# Estimates from a network trained on simulations

When Co2Sr3TeO9 (space group C2/m) is calculated with ML-r2SCAN+U, the elastic modulus c66 is 66.9 GPa.
When Mo11Zr (space group Immm) is calculated with ML-r²SCAN, the elastic modulus c66 is 94.3 GPa.
We ran ML-r²SCAN on CaRu2GeP (space group I4mm) and found that its elastic modulus c66 is 109.4 GPa.
We ran ML-r2SCAN+rVV10 on Ti2SbTe6 (space group C2/m) and found that its elastic modulus c66 is 13.1 GPa.